Rough figures, taken from calculations and perturbed at random

m-HfO2, nearest-neighbor pair of an extra, interstitial N atom and substitutional F on the O sublattice
functional: approximate HSE06
remark: F_O–N_i can rearrange into a lower defect; N_i can rearrange into a lower defect
binding energy (attraction positive) for F_O(+1) + N_i(-1) → F_O–N_i(0): 0.56 eV

4H-SiC, 1NN complex of the Si_C substitutional defect with Cl on the C sublattice
functional: approximate HSE06
defect-pair binding energy for Cl_C(+3) + Si_C(0) → Cl_C–Si_C(+3): 0.52 eV

diamond cubic Si in Fd-3m, first-neighbour pair formed by the Na_i defect and Pt substituting for Si
functional: approximate HSE06
pair binding energy at total charge +1: 0.59 eV

α-Al2O3, C_O-Cl_O complex
functional: approximate HSE06
E_B (neutral): 5.1 eV

zinc-blende GaAs, Si_Ga substitutional defect and one In atom in place of a host Ga atom side by side
functional: approximate HSE06
Fermi-level-dependent binding energy at the valence band's top: 0.27 eV

wurtzite GaN in P63mc, sulfur at a nitrogen site beside beryllium substituting for gallium
functional: approximate HSE06
binding energy of the neutral pair: 3.93 eV

B4 ZnO, Cl-on-O substitution and the O vacancy side by side
functional: approximate HSE06
energy released by the reaction Cl_O(+1) + v_O(+2) → Cl_O–v_O(+3): -0.96 eV

β-Ga2O3, nearest-neighbour pair of S occupying one O site and substitutional Hf on the Ga site
functional: approximate HSE06
fixed-charge binding energy for Hf_Ga(+1) + S_O(0) → Hf_Ga–S_O(+1): -0.87 eV

InGaZnO4 in P2/m, H_i defect next to an empty Ga lattice site, an ordered alloy
functional: approximate HSE06
remark: v_Ga can rearrange into a lower defect
reaction energy gain for v_Ga(-3) + H_i(+1) → v_Ga–H_i(-2): 2.73 eV

wurtzite AlN, Ga-on-Al substitution in the first coordination shell of Ga on the Al sublattice
functional: approximate HSE06
pair binding energy for a Fermi level at the valence band's top: 0.06 eV